# A fitted model's guesses

With ML-r²SCAN+rVV10, we obtain for Bi(0001) bonded to Sr-terminated SrSnO3(010) (orthorhombic perovskite type) (remark: this method failed a lab check) a work of separation of 0.4 J/m². Calculations on amorphous tantalum silicon oxide (Si/(Ta+Si) = 0.03) with ML-r2SCAN meta-GGA (remark: a learned potential made the glass) yield a static dielectric constant of 18. Calculations on Sn on In's site in InAlSb2 (I-42d) with ML-HSE06 hybrid DFT (remark: further charges may be stable) yield a transition level above valence band (+1/0) of 1.2 eV. With ML-r2SCAN meta-GGA, we obtain for CoRh5S8 (F-43m) a formation energy of -0.5 eV per atom.